Estimated by a model fitted to DFT

* ZnS (F-43m), F on interstitial sites in the -1 charge state, zinc-blende: ML-HSE06 long-range migration barrier 1.26 eV
* zinc-blende AlAs, mobile interstitial W in the 0 charge state: ML-r2SCAN migration barrier 1.53 eV